Sn<sub>3</sub>Zr/a-Al<sub>2</sub>O<sub>3</sub> / ML-DFT-r2SCAN (remark: a learned potential made the glass) / unrelaxed work of adhesion 0.6 J/m^2
K<sub>4</sub>MgAs<sub>2</sub> (space group R-3m), (0001)-oriented surface / ML-DFT-r2SCAN / E<sub>surf</sub> 0.2 J/m^2
CoAl(110) on VC(110) (rock salt structure) / ML-r2SCAN+rVV10 (remark: this method failed a lab check) / W<sub>sep</sub> 4.3 J/m^2
Ta (space group Im-3m), dilute In solute / ML-DFT-r2SCAN / solution energy referenced to the solute's elemental chemical potential 0.1 eV
Ca<sub>16</sub>SiTc<sub>3</sub>P<sub>4</sub> (space group P4/mmm), (201)-oriented surface / ML-RPBE / E<sub>ads</sub>(H) from RPBE -0.8 eV
LaRu<sub>3</sub>IrSb<sub>12</sub> (space group R-3), Ir vacancy (VIr) / ML-DFT-HSE06 (remark: further charges may be stable) / charge-state transition level (0/-) referenced to the VBM 0.2 eV
Pb<sub>4</sub>Co(SO<sub>4</sub>)<sub>2</sub>(OH)<sub>6</sub> (space group P-1) / ML-DFT-r2SCAN (remark: without LO-TO splitting) / ω<sub>max</sub>(Γ) 3604 cm-1
SrCa7Am8V8O32 (space group P-3m1) / ML-r2SCAN+U / plasma frequency 0.4 eV
Mo3Si on InP(110) / ML-DFT-r2SCAN / interfacial energy σ 1.4 J/m^2
CuSe<sub>2</sub>(010) (Pnnm)/TaVO<sub>5</sub>(100) (Pnma) Schottky contact / ML-r2SCAN+rVV10 with HSE06 band edges (remark: this method failed a lab check) / electron Schottky barrier 0.2 eV
melt-quenched amorphous Te<sub>16.4</sub>Al<sub>13.9</sub>Zr<sub>5.3</sub>O<sub>64.3</sub> / ML-DFT-r2SCAN (remark: a learned potential made the glass) / static relative permittivity 14
melt-quenched amorphous Zr<sub>10.1</sub>P<sub>9.4</sub>Si<sub>8.1</sub>B<sub>4.9</sub>O<sub>67.4</sub> / ML-DFT-r2SCAN (remark: a learned potential made the glass) / static relative permittivity 7.4